Neural-network predictions for known or invented materials (not first-principles results)

When Ir substituting for Y (Ir_{Y}) in YZnPO (R-3m, #166) is calculated with ML-HSE (remark: further charges may be stable), the trap level E_t − E_v (0/1-) is 0.4 eV.

We ran ML-DD-RSH-CAM on Br substituting for O (Br_{O}) in KNa2GaO3 (Pnma, #62) (remark: further charges may be stable) and found that its trap level E_t − E_v (1+/0) is 5.8 eV.

We ran ML-r²SCAN on the (100) surface of TiVW2 (Immm, #71) and found that its surface energy is 3.0 J/m2.

When the (111) surface of SrHf4Ti2Cd2O15 (P2, #3) is calculated with ML-r²SCAN, the surface energy is 1.2 J/m2.

We ran ML-r²SCAN on the GdSi/AlN(0001) interface and found that its specific interface energy γ_i is 1.7 J/m2.

When the (210) surface of ordered In0.25Ga0.75N (Pa-3, #205) (from the bulk band edges) is calculated with ML-HSE, the E_vac − E_VBM is 6.0 eV.

We ran ML-r²SCAN on the (124) surface of LaMgGa6 (Pmm2, #25) and found that its work function Φ is 3.9 eV.

When ScNbMo2 (Fm-3m, #225) is calculated with ML-r²SCAN, the predicted bandgap energy is 0.0 eV.

We ran ML-r2SCAN+rVV10 on the (11-2) surface of Li2SnBr4 (C2/m, #12) (from the bulk band edges) and found that its E_vac − E_VBM is 5.8 eV.

When K2W2O7 (P2_1/c, #14) is calculated with ML-r²SCAN, the hole eff. mass is 4 m₀.

We ran ML-QSGW on PrAgSb2 (P4/nmm) (remark: 4f levels left out) and found that its predicted bandgap energy is 0.1 eV.

When the (110) surface of Co4GaS8 (F-43m, #216) is calculated with ML-r²SCAN, the surface energy is 0.6 J/m2.

We ran ML-r²SCAN on RhGa2Cu (I-4m2, #119) and found that its plasma energy ħω_p is 4.7 eV.

When interstitial H in Ta3N5 (Cmcm) (in the growth that favours it most) is calculated with ML-r2SCAN with HSE06 band edges (remark: further charges may be stable), the formation energy for E_F in the middle of the band gap is 0.2 eV.

We ran ML-r2SCAN+rVV10 on GeH7N7O4 (P-1) and found that its hole eff. mass is 8 m₀.

We ran ML-r2SCAN+rVV10 on Zn3O2(CO3) (Pmn2_1, #31) and found that its CBM effective mass is 0.4 m₀.